Estimated by a model fitted to DFT

When HfMo2(111) covered by YGe3(010) is calculated with ML-estimated r²SCAN+rVV10, the work of separation is 4.55 J/m².
When Cmcm CaAg(010) on Cmc21 Al4CO4(010) is calculated with ML-estimated r²SCAN+rVV10 (remark: this method failed a lab check: work of separation), the work of separation is 0.93 J/m².
We ran ML-estimated r²SCAN+rVV10 on CaF2(111) covered by Nd2O3(01-11) and found that its work of separation is 0.99 J/m².
When K2PdCl4(100) covered by PdTe2(0001) is calculated with ML-estimated r²SCAN+rVV10 (remark: this method failed a lab check: work of separation), the work of separation is 0.16 J/m².